Compound & Space group & Method & Result \\
\hline
Ni-Cu-Pd compound Ni₄CuPd & C2/c, #15 & ML-r2SCAN meta-GGA & plasma frequency 4.9 eV \\
Y₅NaS₈ (yttrium sodium sulfide) & I4̄, #82 & ML-r2SCAN meta-GGA & rigidity modulus 35 GPa \\
Y₁₁ZrSi₂₀O₄₈ & F222, #22 & ML-HSE06 hybrid DFT & estimated energy gap 1.2 eV \\
NiIrF₆ (nickel iridium fluoride) & R3̄, #148 & ML-r2SCAN and HSE06 & ε_∞ 2.9 \\